Approximate values from a learned model for real and hypothetical materials (not calculations).

ML-DFT-r2SCAN run on (ZrO2)0.54(ZnO)0.46 glass (remark: a learned potential made the glass) finished: low-frequency dielectric constant = 20.2
ML-r2SCAN+rVV10 with HSE06 band edges run on AsIn in P6₃mc, Nd-for-In substitution, at the chemical potential limit most favorable to the defect (remark: further charges may be stable) finished: formation energy for EF in the middle of the band gap = 1.79 eV
ML-r2SCAN+rVV10 run on bilayer Pd3Pb2Se2 (remark: this method failed a lab check) finished: work of adhesion = 0.541 J m-2
ML-r2SCAN+rVV10 run on trigonal GaSnSe2 (0001) surface in P3m1 finished: specific surface energy = 0.16 J m-2
ML-r2SCAN+rVV10 run on orthorhombic LaLuO3(100) on tetragonal BaTe2(112) (remark: this method failed a lab check) finished: interfacial work of separation = 0.98 J m-2
ML-DFT-r2SCAN run on tetragonal HgAl2SnSb4 in I-42m, temperature: 300 finished: average lattice thermal conductivity κL at 300 K without isotope scattering (Boltzmann transport equation, r2SCAN) = 4.6 W m-1 K-1
ML-DFT-r2SCAN run on orthorhombic Ni5Ge3B (101) surface in Pnma finished: specific surface energy = 1.48 J m-2
ML-G0W0 with spin-orbit coupling run on rhombohedral Ba2NF in R-3m finished: predicted VBM–CBM gap = 2.05 eV
ML-r2SCAN+rVV10 run on Nb19Sb3WSe19 in R3m finished: predicted VBM–CBM gap = 0.00 eV
ML-DFT-r2SCAN run on tetragonal Cr2S in I4/mmm finished: electron-phonon resistivity at 300 K = 55 μΩ·cm
ML-DFT-r2SCAN run on cubic Sr3CaSi4Au4 in P213 finished: electron-phonon resistivity at 300 K = 82 μΩ·cm
ML-r2SCAN+rVV10 with HSE06 band edges run on Ti2CCl2–single-layer MoSSe (S side down) interface (remark: this method failed a lab check) finished: n-SBH = 0.38 eV
ML-DFT-r2SCAN run on Rh2PdSb in P4/mmm, (111) surface finished: E_vac − EF = 4.73 eV
ML-HSE06 with spin–orbit coupling run on ZnSe/AlxGa1−xAs (x = 0.25) heterojunction, coherently strained to (001)-oriented GaAs (remark: this method failed a lab check) finished: conduction band offset ΔEc (positive if lower in ZnSe) = 0.11 eV
ML-r2SCAN+rVV10 with HSE06 band edges run on Ce(001) deposited on SnO2(110) (rutile structure) finished: n-SBH = -0.60 eV
ML-DFT-r2SCAN run on orthorhombic Sr2Si5Ir6Pd5 in Pnn2 finished: electron-phonon resistivity at 300 K = 50 μΩ·cm
ML-r2SCAN+rVV10 with HSE06 band edges run on Sr(001) deposited on InTaO4(010) (wolframite structure) finished: n-SBH = 1.09 eV
ML-DFT-HSE06 run on Hf5Te4 in Cmme finished: predicted VBM–CBM gap = 0.00 eV
ML-DFT-r2SCAN run on Ga5Si4C4N5 in P3m1 finished: r2SCAN electronic dielectric constant = 5.89
ML-DFT-r2SCAN run on B32C5Se63 glass (at.%) (remark: a learned potential made the glass) finished: ΔEf = -0.24 eV per atom
ML-r2SCAN+rVV10 run on Ti2Pt3 in I4/mmm, (114) surface finished: E_vac − EF = 4.42 eV
ML-DFT-r2SCAN run on TiSi/Ga2AsP(001) stack finished: specific interface energy γi = 0.77 J m-2
ML-DFT-r2SCAN run on Ba3CuFe2O9 in C2/m, (100) surface finished: E_vac − EF = 4.87 eV
an ML model of a dielectric-dependent hybrid with spin–orbit coupling run on β-(AlxGa1−x)2O3 (x = 0.625)/β-(AlxIn1−x)2O3 (x = 0.75) heterojunction, coherently strained to (001)-oriented β-Ga2O3 (remark: this method failed a lab check) finished: valence band offset ΔEv (positive if lower in β-Al1.5In0.5O3) = 0.05 eV
ML-DFT-r2SCAN run on tetragonal LiPdAs (110) surface in I4mm finished: specific surface energy = 0.57 J m-2
ML-DFT-r2SCAN run on orthorhombic Y2Pd4Zn5 in Fmmm finished: predicted VBM–CBM gap = 0.00 eV
ML-DFT-r2SCAN run on Y2S3 in P41 finished: clamped-ion dielectric permittivity ε(∞) = 6.29
ML-DFT-r2SCAN run on (HfO2)0.648(SiO2)0.216(Nb2O5)0.102(Al2O3)0.034 glass (remark: a learned potential made the glass) finished: low-frequency dielectric constant = 14.8
ML-DFT-r2SCAN run on tetragonal LaCo2Si2 (110) surface in I4/mmm finished: E_vac − EF = 3.58 eV
ML-DFT-r2SCAN run on amorphous Ge18Si6S48Te28 (remark: a learned potential made the glass) finished: low-frequency dielectric constant = 10.0
ML-r2SCAN with HSE06 band edges run on monoclinic Ba(O2)F in Cm, S_{F}, growth conditions giving the lowest defect formation energy (remark: further charges may be stable) finished: formation energy for EF in the middle of the band gap = 3.26 eV
ML-r2SCAN+U+rVV10 run on MnFeCl4 in P2 finished: effective mass of a hole (m*h) = 10.0 mₑ